Estimated by a model fitted to DFT

* sapphire (Al2O3), chlorine–tungsten complex (Cl_O–W_Al): ML-estimated HSE06 binding energy (neutral defects, isolated defects minus complex) 2.72 eV
* CuAu-type In0.5Ga0.5As, iron–vacancy complex (Fe_In–V_Ga), ordered alloy structure: surrogate HSE06 (remark: shallow levels aren't counted) trap level E_t − E_v (-/2-) 0.36 eV
* β-Ga2O3 (C2/m), boron–cadmium complex (B_Ga–Cd_Ga): ML-HSE06 binding energy ((B_Ga-Cd_Ga)^- formed from B_Ga^0 + Cd_Ga^-, isolated defects minus complex) 0.29 eV
* 3C-SiC (F-43m), selenium–fluorine complex (Se_C–F_i): surrogate HSE06 binding energy (E_F at the CBM, isolated defects minus complex) 1.11 eV
* gallium phosphide GaP, tin–copper complex (Sn_Ga–Cu_i): surrogate HSE06 binding energy (E_F at the CBM, isolated defects minus complex) 0.63 eV
* indium phosphide InP, silicon–beryllium complex (Si_In–Be_i): ML-predicted HSE06 binding energy (E_F at midgap, isolated defects minus complex) -0.59 eV
* Si, lutetium–fluorine complex (Lu_Si–F_i): ML-estimated HSE06 (remark: shallow levels aren't counted) trap level E_t − E_v (+/0) 0.24 eV
* hexagonal beryllium oxide BeO (P63mc), indium diffusing interstitially, wurtzite, +1 charge state: surrogate r2SCAN migration barrier 1.09 eV